Values estimated by a neural network for known or invented materials (not calculations)

non-crystalline Ge$_{0.12}$Sb$_{0.12}$Te$_{0.6}$Se$_{0.16}$ by ML-r2SCAN with HSE06's shift (remark: a learned potential made the glass; this method failed a lab check) -> predicted Tauc gap 0.70 eV
Cu(001) on IrSi(010) (MnP structure) by ML-r2SCAN+rVV10 (remark: this method failed a lab check) -> work of separation 3.49 J/m²
hexagonal CuI(11-20)/YNbO$_{4}$(010) heterointerface by ML-r2SCAN+rVV10 with HSE06 band edges -> valence offset (film less substrate) 3.32 eV
non-crystalline Y$_{0.48}$Si$_{0.48}$Ti$_{0.04}$O$_{1.76}$ by an ML model of a learned potential -> density 3.82 g/cm³